# A fitted model's guesses (not calculations)

We ran ML-DFT (r2SCAN) on AgCu2La2 (P4/mbm, No. 127) and found that its plasma energy ħω_p is 3.69 eV. We ran ML-DFT (r2SCAN) on Mn3YN2 (P-62m, No. 189) and found that its electron-phonon resistivity at 300 K is 88 uOhm cm. When a neutral N-site vacancy in C16H12BrNO3 (P-1, No. 2) (μ_N at the N-rich limit) is calculated with ML-r2SCAN+rVV10, the E_f is 1.82 eV. When the (001) surface of CaBeP4O8 (P21/m) (from the bulk band edges) is calculated with ML-hybrid DFT (HSE06), the valence band maximum below the vacuum level is 6.88 eV.